formula  method  remark  result
Al(111) on LiGaO2(100) (β-NaFeO2 structure)  ML-r²SCAN+rVV10 with HSE06 band edges  -  electron barrier 1.0 eV
a-Ge47Sb11S42  ML-r²SCAN with HSE06's shift  a learned potential made the glass; this method failed a lab check  predicted Tauc gap 0.7 eV